Machine-learning estimates, not calculations

{"formula": "Tl(0001) on Si-ended W5Si3(110) (W5Si3 structure)", "xc": "estimated r2SCAN+rVV10", "remark": "this method has passed no lab check, and failed one on pairs that react", "work of separation [J/m²]": 1.17}